Machine-learning estimates, not calculations

Pm-3m TbZn(110) on Cmcm ZrSi2(001) by ML-estimated r²SCAN+rVV10 → ideal work of separation 2.6 J/m²
cubic CdS(100)/SrSnO3(010) by ML-estimated r²SCAN+rVV10 → ideal work of separation 1.3 J/m²